Ac8Y6Ir6Pd (space group Cmcm) was studied in ML-r²SCAN, where its optical absorption per unit volume of a small spherical particle in water between 700 and 1350 nm equals 5.74 μm²/μm³.

Within ML-r²SCAN, scandium difluoride (space group P-31m) is found to have an intensity reflection coefficient at 633 nm of 31.9 %.

Sr2MgBiAs (space group Cmc21) was studied in ML-r2SCAN+rVV10 and r2SCAN, where its highest longitudinal piezoelectric coefficient g equals 90 mV m/N.

Within ML-r2SCAN + SOC, RbTeO3Cl (space group P21/m) is found to have a coefficient α of the SOC-induced valence-band spin splitting of 0.0000 eV Å.

Within ML-r2SCAN+rVV10, Si7Ag2H16C7 (space group I-4m2) is found to have a predicted band gap volume deformation potential of 1.05 eV.

Within ML-r²SCAN, CaNi6Ga6 (space group Immm) is found to have an absorptive part of the interband relative permittivity at 1.5 eV of 24.9.

Co3OF5 (space group Cm) was studied in ML-r2SCAN+U, where its maximum local magnetic moment equals 2.83 μ_B.

BeTiN2 (space group P-4m2) was studied in ML-DD-r2SCANH with spin-orbit coupling, where its bandgap difference (lowest direct − fundamental, DD-r2SCANH) equals 0.285 eV.